Surrogate-model predictions

LiNbO₃(112̄0) (lithium niobate type)/Pd(001) interface; ML-predicted r²SCAN+rVV10 (remark: this method failed a lab check: a work of adhesion's change between two substrates); interface separation energy: 1 J/m^2
film of NaInS₂(101̄4) on MgS(100); ML-predicted r²SCAN+rVV10; work of separation per unit area: 0.3 J/m^2
film of CrB(010) on TiO₂(110) [P4₂/mnm]; ML-predicted r²SCAN+rVV10 (remark: this method failed a lab check: work of separation); work of separation per unit area: 2.2 J/m^2
film of Zr₂Se(100) on RbSmO₂(101̄4); ML-predicted r²SCAN+rVV10 (remark: this method failed a lab check: work of separation); work of separation per unit area: 0.8 J/m^2